Machine-learning estimates, not calculations

Task: estimate the ML-r²SCAN+rVV10 result for P21/m ZrTe3(001) on Pnnm CaCl2(010) (remark: this method failed a lab check: work of separation).
Answer: work of separation 0.29 J/m²

Task: estimate the ML-r²SCAN+rVV10 result for Pmmn RuB2(001) on Fm-3m NbC(100).
Answer: work of separation 2.47 J/m²